Q: What does ML-DFT-HSE06 give for Y3TmMo3P2S5 [Pc] (remark: 4f levels left out)?
A: The estimated band gap is 0.44 eV.

Task: estimate the ML-DFT-r2SCAN result for Sb3Mo on amorphous HfO2 with 4.5 O/nm² between them (remark: a learned potential made the glass; this method failed a lab check).
Answer: effective work function 4.92 eV